Estimated by a model fitted to DFT

When a L21 Co2FeAl(110)/hexagonal Zr5Al3C(10-10) stack is calculated with ML-estimated r²SCAN+rVV10, the work of separation W_sep is 3.8 J/m².
We ran ML-estimated r²SCAN+rVV10 on a cubic Cu3Au(100)/cubic TmMg(100) stack and found that its work of separation W_sep is 3.3 J/m².
We ran ML-estimated r²SCAN+rVV10 on Im-3m Cs(110) on Pnma LaYO3(001) (remark: this method failed a lab check: work of separation) and found that its work of separation W_sep is 0.3 J/m².
When a cubic MgAg(100)/α-MoGe2(001) stack is calculated with ML-estimated r²SCAN+rVV10, the work of separation W_sep is 2.2 J/m².
We ran ML-estimated r²SCAN+rVV10 on a rhombohedral ScBO3(10-14)/α-Cr2O3(10-11) stack and found that its work of separation W_sep is 1.3 J/m².
We ran ML-estimated r²SCAN+rVV10 on a monoclinic ScNbO4(110)/tetragonal Ba3SiO5(112) stack and found that its work of separation W_sep is 1.2 J/m².
When an orthorhombic HfSi(001)/cubic LiCl(100) stack is calculated with ML-estimated r²SCAN+rVV10 (remark: this method failed a lab check: work of separation), the work of separation W_sep is 0.8 J/m².
When a cubic RuAl(110)/hexagonal Mo2GaC(10-10) stack is calculated with ML-estimated r²SCAN+rVV10, the work of separation W_sep is 2.8 J/m².